Predictions of a model fitted to DFT for real and hypothetical materials (not calculations)

We ran ML-r²SCAN+rVV10 with HSE06 band edges on NiAl (110) on monazite-structured LaPO4 (010) and found that its Schottky barrier to the conduction band is 3.36 eV.